Estimated by a model fitted to DFT

Within estimated r²SCAN+rVV10, ZrSi(001) [Cmcm] deposited on Mn<sub>3</sub>Ga(001) [I4/mmm] is found to have a work of separation (WoS) of 2.8 J/m^2. Within estimated r²SCAN+rVV10, R-3m PdCoO2(0001) on P3121 BaZnO2(0001) (remark: this method failed a lab check: work of separation) is found to have a work of separation (WoS) of 1.3 J/m^2. Within estimated r²SCAN+rVV10, the Ag(001)/TiSi-ended Ti<sub>5</sub>Si<sub>3</sub>(0001) (Mn5Si3 structure) interface (remark: this method has passed no lab check, and failed one on pairs that react) is found to have an interfacial cleavage energy of 2.2 J/m^2. Within estimated r²SCAN+rVV10, V<sub>5</sub>Si<sub>3</sub>(110) [I4/mcm] deposited on Ta(111) [Im-3m] is found to have a work of separation (WoS) of 4.8 J/m^2.